Machine-learning estimates, not calculations

ML-r2SCAN+rVV10 run on CuAl(001) [C2/m]/KPrS2(10-14) [R-3m] interface (remark: this method failed a lab check: work of separation) finished: work of separation = 1.05 J/m²
ML-r2SCAN+rVV10 run on Pm-3m HoRh(110) on Pm-3m LaZn(110) finished: work of separation = 2.26 J/m²
ML-r2SCAN+rVV10 run on CuPd(110)/TaN(001) (rock salt structure) (remark: this method has passed no lab check, and failed one on pairs that react) finished: work of separation = 3.03 J/m²
ML-r2SCAN+rVV10 run on ThSe(100) [Fm-3m]/Tl(0001) [P6_3/mmc] interface finished: work of separation = 0.96 J/m²
ML-r2SCAN+rVV10 run on Zn2SnO4(100) [Imma] [spinel (110)]/SiB3(010) [Imma] interface finished: work of separation = 3.15 J/m²
ML-r2SCAN+rVV10 run on Pnma PdGe(101) on Cmcm BaPd(010) finished: work of separation = 1.83 J/m²
ML-r2SCAN+rVV10 run on TiAl(001) [P4/mmm]/WS2(0001) [P6_3/mmc] interface (remark: this method failed a lab check: work of separation) finished: work of separation = 2.09 J/m²
ML-r2SCAN+rVV10 run on Be(0001) [P6_3/mmc]/HfSi(001) [Pnma] interface finished: work of separation = 2.8 J/m²
ML-r2SCAN+rVV10 run on Sn(100) on TiSi2(111) (C49 structure) (remark: this method has passed no lab check, and failed one on pairs that react) finished: work of separation = 1.23 J/m²
ML-r2SCAN+rVV10 run on CoAl(110) [Pm-3m]/CaMg2Sb2(0001) [P-3m1] interface (remark: this method failed a lab check: work of separation) finished: work of separation = 1.6 J/m²
ML-r2SCAN+rVV10 run on Fm-3m Cs2PtCl6(110) on P21/c As2S3(010) finished: work of separation = 0.16 J/m²
ML-r2SCAN+rVV10 run on Im-3m Cr(111) on P42/nmc ZrO2(101) (remark: this method failed a lab check: work of separation) finished: work of separation = 1.71 J/m²
ML-r2SCAN+rVV10 run on BaMoO3(100) [Pm-3m]/AgI(100) [F-43m] interface (remark: this method failed a lab check: work of separation) finished: work of separation = 0.79 J/m²
ML-r2SCAN+rVV10 run on Co2MnSi(110) [Fm-3m]/Bi(01-12) [R-3m] interface finished: work of separation = 1.75 J/m²
ML-r2SCAN+rVV10 run on P3221 SiO2(10-10) on C2/c Nb2O5(001) finished: work of separation = 2.1 J/m²
ML-r2SCAN+rVV10 run on Fm-3m Ir2P(111) on Pm-3n Mo3Si(111) finished: work of separation = 5.09 J/m²
ML-r2SCAN+rVV10 run on Ti3AlC(100) [Pm-3m]/CdTe(100) [F-43m] interface (remark: this method failed a lab check: work of separation) finished: work of separation = 1.9 J/m²
ML-r2SCAN+rVV10 run on Ag(100) [Fm-3m]/CdSiAs2(110) [I-42d] interface (remark: this method failed a lab check: work of separation) finished: work of separation = 1.26 J/m²
ML-r2SCAN+rVV10 run on Be(0001) [P6_3/mmc]/SiO2(101) [I-42d] interface (remark: this method failed a lab check: work of separation) finished: work of separation = 2.05 J/m²
ML-r2SCAN+rVV10 run on I4/mmm In(101) on R3m CsGeI3(11-20) (remark: this method failed a lab check: work of separation) finished: work of separation = 0.23 J/m²
ML-r2SCAN+rVV10 run on Fm-3m ZrN(100) on I4/m Ti4O5(100) finished: work of separation = 1.68 J/m²
ML-r2SCAN+rVV10 run on CuPd(110)/TiAl-terminated Ti3AlC(001) (antiperovskite type) (remark: this method has passed no lab check, and failed one on pairs that react) finished: work of separation = 3.78 J/m²
ML-r2SCAN+rVV10 run on MgS(100) [Fm-3m]/BaF2(110) [Fm-3m] interface finished: work of separation = 0.48 J/m²
ML-r2SCAN+rVV10 run on AlInP2(100) [P-4m2] [zincblende (110)]/AgIn5Se8(001) [P-42m] interface finished: work of separation = 0.35 J/m²
ML-r2SCAN+rVV10 run on P63/mmc Tm(0001) on Pm-3m ScPt3(100) finished: work of separation = 4.94 J/m²
ML-r2SCAN+rVV10 run on Ni(100) [Fm-3m]/TaTe2(20-1) [C2/m] interface finished: work of separation = 1.76 J/m²
ML-r2SCAN+rVV10 run on ErSb(100) [Fm-3m]/AgInSe2(110) [I-42d] interface (remark: this method failed a lab check: work of separation) finished: work of separation = 0.77 J/m²
ML-r2SCAN+rVV10 run on PdAs2(111) [Pa-3]/Co(111) [Fm-3m] interface finished: work of separation = 2.86 J/m²
ML-r2SCAN+rVV10 run on Fm-3m Ca(100) on P63/mmc VP(10-10) finished: work of separation = 1.98 J/m²
ML-r2SCAN+rVV10 run on YCu5(11-21) [P6/mmm]/SrCaSi(001) [Pnma] interface (remark: this method failed a lab check: work of separation) finished: work of separation = 1.74 J/m²
ML-r2SCAN+rVV10 run on Im-3m Mo(100) on F-43m ZnTe(100) (remark: this method failed a lab check: work of separation) finished: work of separation = 2.34 J/m²
ML-r2SCAN+rVV10 run on TiAl(101)/N-terminated Ti3AlN(001) (antiperovskite type) (remark: this method has passed no lab check, and failed one on pairs that react) finished: work of separation = 3.07 J/m²